Estimated by a model fitted to DFT

According to ML-estimated HSE06 hybrid DFT, a defect pair of K in an interstitial position and vanadium in an interstitial position in alpha-quartz silica [P3$_{2}$21] has a pair binding energy (Fermi energy at mid-gap, energy released on pairing) of -0.81 eV.
According to ML-HSE06 hybrid DFT, the vacancy–Na complex ($\mathrm{v_{Al}}$–$\mathrm{Na_{i}}$) in theta-alumina has a pair binding energy ($\mathrm{v_{Al}}^{0}$ + $\mathrm{Na_{i}}^{+1}$ ⇌ ($\mathrm{v_{Al}}$-$\mathrm{Na_{i}}$)$^{+1}$, energy released on pairing) of 1.11 eV.